Estimated by a model fitted to DFT

Compound & Method & Remark & Work of separation [J/m^2] \\
\hline
film of tetragonal WSi$_2$(001) on orthorhombic SrCO$_3$(101) & ML-r2SCAN+rVV10 & this method failed a lab check: work of separation & 0.64 \\